Machine-learning estimates, not calculations

Task: estimate the ML-estimated r2SCAN result for Ag interstitial carrying total charge +2 in AlN [P63mc] (wurtzite).
Answer: migration barrier 1.03 eV

Q: What does estimated r2SCAN give for Ta migration by the interstitial mechanism in YF3 [Pnma] (orthorhombic, charge +2)?
A: The energy barrier for diffusion (excluding formation) is 1.72 eV.

Q: What does surrogate r2SCAN give for As_O with a neighbouring V_O in the +3 charge state in ZrO2 (monoclinic)?
A: The migration barrier is 2.42 eV.

Q: What does ML-predicted r2SCAN give for Fe(i) [+4] in TiO2 [P42/mnm] (rutile)?
A: The migration barrier is 1.48 eV.

Task: estimate the estimated r2SCAN result for the interstitial As atom carrying total charge -1 in Cu2O (cuprite).
Answer: migration enthalpy 0.64 eV

Q: What does surrogate r2SCAN give for Na(i) in the +1 charge state in zinc-blende GaP?
A: The long-range migration barrier is 1.04 eV.

Q: What does surrogate HSE06 give for Ti in interstitial configuration carrying total charge +2 in YOF [R-3m] (rhombohedral)?
A: The rate-limiting migration barrier is 1.77 eV.

Q: What does ML-predicted r2SCAN give for the -1 state of the Al interstitial in GaAs (zinc-blende)?
A: The hopping barrier for long-range diffusion is 1.14 eV.

Q: What does estimated HSE06 give for the interstitial As atom with charge -1 in CaF2 (fluorite-type)?
A: The migration barrier is 0.73 eV.

Task: estimate the estimated r2SCAN result for Na_Si bound to a nearest-neighbour Si vacancy with charge -1 in SiC [P63mc] (4H).
Answer: diffusion barrier 4.3 eV

Q: What does ML-estimated r2SCAN give for O migration by the interstitial mechanism in InP [F-43m] (zinc-blende, charge -2)?
A: The long-range migration barrier is 1.92 eV.

Task: estimate the estimated r2SCAN result for Ni migration by the interstitial mechanism in InGaAs2 [P-4m2] (ordered zinc-blende, charge +2).
Answer: rate-limiting migration barrier 0.42 eV

Q: What does ML-estimated r2SCAN give for the interstitial Re atom, q = +1 in CdTe [F-43m] (zinc-blende)?
A: The migration energy is 1.02 eV.

Task: estimate the ML-predicted r2SCAN result for Ta on interstitial sites in charge state +3 in ZnTe (zinc-blende).
Answer: rate-limiting migration barrier 1.48 eV

Q: What does surrogate r2SCAN give for mobile interstitial Sb in the +5 charge state in ZrSiO4 (zircon-type)?
A: The long-range migration barrier is 1.92 eV.

Q: What does ML-predicted HSE06 give for Sn interstitial in the +1 charge state in Ge [Fd-3m] (diamond-cubic)?
A: The kinetic barrier to long-range diffusion is 1.06 eV.

Task: estimate the ML-predicted r2SCAN result for the -2 state of Si substituting Al and migrating via a Al vacancy in zinc-blende AlAs.
Answer: diffusion barrier 2.39 eV

Task: estimate the estimated r2SCAN result for vacancy-assisted Ge on Mg sites (with V_Mg), q = 0 in MgO (rock-salt).
Answer: migration barrier 2.46 eV